ML estimates (not calculations).

At the ML-HSE06 hybrid DFT level, the (310) surface of Sr2MgMoO6 (I4/m) (from the bulk band edges) shows an E_vac − E_VBM of 7.2 eV.

According to ML-r2SCAN+rVV10, Sc₄SbO₃ (011̄2) (#166) has an electron work function of 3.1 eV.

According to ML-r2SCAN+U+rVV10, ordered Na₀.₄Li₀.₆HoO₂ (010) (#33) (remark: 4f levels left out) has an E_vac − E_VBM of 4.9 eV.

At the ML-r2SCAN meta-GGA level, TiSi2 on InAlP2(110) shows an interfacial energy of 1.1 J m⁻².